compound  theory  remark  result
Zn0.75Hg0.25Te/GaSb heterojunction on a (110) CdTe substrate  ML-HSE06 + spin-orbit coupling  this method failed a lab check  Ev(Hg0.25Zn0.75Te) - Ev(GaSb) -0.6 eV
Zn0.8125Cd0.1875Se/AlAs0.5625P0.4375 on GaAs(001)  ML-HSE06 + spin-orbit coupling  this method failed a lab check  Ev(Zn0.8125Cd0.1875Se) - Ev(AlAs0.5625P0.4375) -0.2 eV
In0.125Al0.5625Ga0.3125As/In0.375Ga0.625As0.3125Sb0.6875 on GaSb(001)  ML-HSE06 + spin-orbit coupling  this method failed a lab check  Ev(In0.125Al0.5625Ga0.3125As) - Ev(In0.375Ga0.625As0.3125Sb0.6875) -0.5 eV
GaP/GaSb0.5As0.5 heterojunction on a (001) AlAs0.9375Sb0.0625 substrate  ML-HSE06 + spin-orbit coupling  this method failed a lab check  Ev(GaP) - Ev(GaAs0.5Sb0.5) -0.8 eV
GaP0.75As0.25/Al0.75In0.25As heterojunction on a (110) GaAs substrate  ML-HSE06 + spin-orbit coupling  this method failed a lab check  Ev(GaAs0.25P0.75) - Ev(In0.25Al0.75As) 0.0 eV
Al0.125Ga0.875As0.8125Sb0.1875/In0.5Al0.25Ga0.25As heterojunction on a (001) ZnTe substrate  ML-HSE06 + spin-orbit coupling  this method failed a lab check  Ev(Al0.125Ga0.875As0.8125Sb0.1875) - Ev(In0.5Al0.25Ga0.25As) 0.3 eV
Ge0.25Si0.75/Si0.875Ge0.09375Sn0.03125 heterojunction on a (110) GaAs substrate  ML-HSE06 + spin-orbit coupling  this method failed a lab check  Ev(Si0.75Ge0.25) - Ev(Si0.875Ge0.09375Sn0.03125) 0.0 eV
AlAs/Al0.8125Ga0.1875As0.875P0.125 on GaAs(110)  ML-HSE06 + spin-orbit coupling  this method failed a lab check  Ev(AlAs) - Ev(Al0.8125Ga0.1875As0.875P0.125) -0.1 eV